## Sr2MgSe2Ge2 in Immm, #71
ML-DFT-r2SCAN results
absorption cross section per particle volume (C_abs/V) for a small sphere immersed in water, 400 to 700 nm: 11.8 μm²/μm³

## FeRu3Si4 (iron ruthenium silicide) in R3, #146
ML-DFT-r2SCAN results
absorption cross section per particle volume (C_abs/V) for a small sphere immersed in water, 400 to 700 nm: 8.01 μm²/μm³

## SrPdSnSb (strontium palladium tin antimonide) in Cmcm, #63
ML-r2SCAN+rVV10 results
absorption cross section per particle volume (C_abs/V) for a small sphere immersed in water, 400 to 700 nm: 21.8 μm²/μm³

## Y2As in I4/mmm
ML-r2SCAN+rVV10 results
absorption cross section per particle volume (C_abs/V) for a small sphere immersed in water, 400 to 700 nm: 16.9 μm²/μm³

## CaAuGaGe in C2/m
ML-DFT-r2SCAN results
absorption cross section per particle volume (C_abs/V) for a small sphere immersed in water, 400 to 700 nm: 12.6 μm²/μm³

## Y3Nb2Ga7 in Cmmm
ML-DFT-r2SCAN results
absorption cross section per particle volume (C_abs/V) for a small sphere immersed in water, 400 to 700 nm: 14.1 μm²/μm³

## La3Al2Cu3Ag3Pd in Pmm2
ML-DFT-r2SCAN results
absorption cross section per particle volume (C_abs/V) for a small sphere immersed in water, 400 to 700 nm: 22.8 μm²/μm³

## intermetallic AlZn8CoCu8 in Ama2, #40
ML-DFT-r2SCAN results
absorption cross section per particle volume (C_abs/V) for a small sphere immersed in water, 400 to 700 nm: 15.7 μm²/μm³